Estimates from a network trained on simulations (not calculations).

YSb3O6 [R-3] was studied in ML-DFT-r2SCAN, where its Poisson ratio equals 0.222.

PtPdMg4 [C2/m] was studied in ML-DFT-r2SCAN, where its Poisson ratio equals 0.294.

Within ML-DFT-r2SCAN, ScRu3Al2 [Cmmm] is found to have a Poisson ratio of 0.297.

Within ML-DFT-r2SCAN, Sc3Ni2Sn4 [C2/m] is found to have a Poisson ratio of 0.312.

Sn3AcTe12Se3 [R-3m] was studied in ML-r2SCAN+rVV10, where its Poisson ratio equals 0.316.

Ir3Rh2Ta3 [Imma] was studied in ML-DFT-r2SCAN, where its Poisson ratio equals 0.308.

Within ML-r2SCAN+U, Mo3Ni2Rb2O12 [P2_13] is found to have a Poisson ratio of 0.251.

CoMgB2N [P3] was studied in ML-DFT-r2SCAN, where its Poisson ratio equals 0.254.

Ga2Zn2Pt2Mg [R-3m] was studied in ML-DFT-r2SCAN, where its Poisson ratio equals 0.355.

Ga2Pd5Sr [Immm] was studied in ML-DFT-r2SCAN, where its Poisson ratio equals 0.325.

LuOs3B2 [P6/mmm] was studied in ML-DFT-r2SCAN, where its Poisson ratio equals 0.293.

Within ML-r2SCAN+rVV10, Sn2Sb3 [P2_1/c] is found to have a Poisson ratio of 0.262.